# Learned estimates of DFT results for possibly hypothetical materials (not simulated directly)

Task: estimate the ML-r2SCAN+rVV10 result for amorphous B63Y20Si17 oxynitride with 81% N (remark: a learned potential made the glass).
Answer: formation energy -1.51 eV/atom

Q: What does ML-r2SCAN give for Pd in dilute solid solution in beta-W?
A: The heat of solution from its element is 0.66 eV.

Q: What does ML-r2SCAN+rVV10 give for As2TeSe2 (C2/m, No. 12) (for T = 300 K)?
A: The isotopically pure lattice thermal conductivity is 1.34 W/(m K).

Q: What does an ML model of a dielectric-dependent hybrid with spin–orbit coupling give for the β-AlGa0.75In0.25O3/β-Al1.25In0.25Ga0.5O3 heterojunction, coherently strained to (−201)-oriented β-Al0.25Ga1.75O3 (remark: this method failed a lab check)?
A: The hole barrier from the first layer into the second is 0.07 eV.

Task: estimate the ML-r2SCAN result for the (10-10) surface of Ba4Bi2O9 (P63/mmc).
Answer: ionization potential 4.22 eV

Task: estimate the ML-r2SCAN with hybrid band edges result for the amorphous Al0.7Bi0.3O0.91N0.39/GaN heterojunction (remark: a learned potential made the glass; this method failed a lab check).
Answer: electron barrier 0.81 eV

Q: What does ML-HSE06 with spin–orbit coupling give for the In0.375Ga0.625As0.375P0.625/CdSe heterojunction, coherently strained to (110)-oriented GaSb (remark: this method failed a lab check)?
A: The hole barrier from the first layer into the second is 0.82 eV.

Task: estimate the ML-r2SCAN result for a neutral O vacancy in SnGeO3 (Fd-3m) (O-rich).
Answer: formation energy 3.94 eV

Q: What does ML-r2SCAN give for HoCr4Al8 (P42/nnm) (remark: 4f levels left out)?
A: The predicted band gap is 0.00 eV.

Task: estimate the ML-r2SCAN result for Ru4SmB4 (I4_1/acd, No. 142).
Answer: plasma frequency 2.06 eV

Task: estimate the ML-r2SCAN result for the Ru7Ni9Sc7Y7Ca (100) surface (P4mm, No. 99).
Answer: work function 3.49 eV

Task: estimate the ML-r2SCAN result for amorphous Si72Ta24Ti4 oxide (remark: a learned potential made the glass).
Answer: formation energy -2.93 eV/atom

Task: estimate the ML-r2SCAN on a learned potential's paths result for Ca migration by the vacancy mechanism in CaNiO2 (Pmc21) (charge: 2, path: the easiest).
Answer: migration barrier 1.03 eV

Q: What does ML-r2SCAN give for C8H14N4O6P2 (Cmmm, No. 65)?
A: The electronic permittivity by r2SCAN is 2.60.

Task: estimate the ML-r2SCAN result for the (010) surface of La6Ga2Al (Immm).
Answer: adsorption energy of H by r2SCAN -0.97 eV

Task: estimate the ML-r2SCAN result for BH26C23N3O6 (P-1, No. 2).
Answer: hole mass 12.4 m_e

Q: What does ML-r2SCAN give for BaSi on amorphous HfO2 with 7 O/nm² between them (remark: a learned potential made the glass; this method failed a lab check)?
A: The effective work function is 3.44 eV.

Task: estimate the ML-r2SCAN and r2SCAN+rVV10 result for Fe7Ge3S13 (Cc, No. 9).
Answer: static dielectric constant 11.8

Task: estimate the ML model of a dielectric-dependent hybrid with spin–orbit coupling result for the BiScO3/YLu0.5Sc0.5O3 heterojunction, coherently strained to (001)-oriented LaScO3 (remark: this method failed a lab check).
Answer: electron barrier from the first layer into the second 2.58 eV

Q: What does ML-HSE06 give for Hf3B4O12 (I-43d, No. 220)?
A: The predicted band gap is 6.68 eV.

Q: What does ML-r2SCAN+U give for AmSF (P4/nmm, No. 129) (remark: without LO-TO splitting)?
A: The highest zone-center phonon is 329 cm-1.

Task: estimate the ML-r2SCAN result for the neutral Ti vacancy in Rh2NiTi (P6_3/mmc, No. 194) (at the Ti-rich extreme).
Answer: formation energy 4.42 eV

Task: estimate the ML-r2SCAN result for amorphous WO3/Ga2O3-doped SnO2 (12.6 mol% WO3 and 4.7 mol% Ga2O3) (remark: a learned potential made the glass).
Answer: static dielectric constant 14.4

Q: What does ML-r2SCAN+rVV10 give for CdPt2Se3 (P-3m1)?
A: The formation energy is -0.48 eV/atom.